Estimated by a model fitted to DFT

F-43m GaSb(110) on C2/m BaBiO3(010); ML-estimated r²SCAN+rVV10; interface separation energy: 1.32 J/m^2
orthorhombic BaPd (010) on tetragonal TiAl (101); ML-estimated r²SCAN+rVV10; interface separation energy: 1.22 J/m^2
orthorhombic Cr$_{3}$C$_{2}$ (001) on 3C-Ag (110); ML-estimated r²SCAN+rVV10; interface separation energy: 2.54 J/m^2
orthorhombic Sb$_{2}$S$_{3}$ (100) on cubic antiperovskite Sr$_{3}$BiN (100); ML-estimated r²SCAN+rVV10; interface separation energy: 1.04 J/m^2